amorphous Hf63Zr37 oxynitride with 50% N; ML-r²SCAN with HSE06's shift (remark: a learned potential made the glass; this method failed a lab check); predicted optical band gap (Tauc) 3.08 eV
Rb6TlPb5Cl18 (P-1), (1-20) surface; ML-r²SCAN+rVV10; surface energy 0.26 J/m2